Neural-network predictions (not first-principles results)

## amorphous 37.2B₂O₃-54SiO₂-8.8P₂O₅ (mol%)
ML-r2SCAN+rVV10 results
remark: a learned potential made the glass
elastic modulus (E): 40 GPa

## amorphous Zr48Al32Ta20 oxide
ML-r2SCAN+rVV10 results
remark: a learned potential made the glass
elastic modulus (E): 133 GPa

## amorphous 72.6ZnO-16.6P₂O₅-10.8La₂O₃ (mol%)
ML-r2SCAN+rVV10 results
remark: a learned potential made the glass
elastic modulus (E): 74 GPa

## a-Sn₁₄Se₈₆
ML-r2SCAN+rVV10 results
remark: a learned potential made the glass
elastic modulus (E): 14 GPa

## a-Si₅₂B₁₉C₂₁H₈ (2.402 g/cm3)
ML-r2SCAN+rVV10 results
remark: a learned potential made the glass
elastic modulus (E): 158 GPa

## amorphous Ge39Sn15Te46
ML-r2SCAN+rVV10 results
remark: a learned potential made the glass
elastic modulus (E): 32 GPa

## amorphous 82GeO₂·18SnO₂
ML-r2SCAN+rVV10 results
remark: a learned potential made the glass
elastic modulus (E): 52 GPa

## amorphous Ba64Si36 oxide
ML-r2SCAN+rVV10 results
remark: a learned potential made the glass
elastic modulus (E): 48 GPa